# Estimates from a network trained on simulations for real and hypothetical materials

interface of In0.4375Ga0.5625As0.6875P0.3125 with Cd0.4375Mg0.5625S0.25Se0.75 grown on InP(001) / ML-HSE06 + spin-orbit coupling (remark: this method failed a lab check) / valence band offset (In0.4375Ga0.5625As0.6875P0.3125 relative to Cd0.4375Mg0.5625S0.25Se0.75): 1.34 eV
interface of CdSe with In0.5625Al0.0625Ga0.375As grown on ZnTe(001) / ML-HSE06 + spin-orbit coupling (remark: this method failed a lab check) / valence band offset (CdSe relative to In0.5625Al0.0625Ga0.375As): -0.85 eV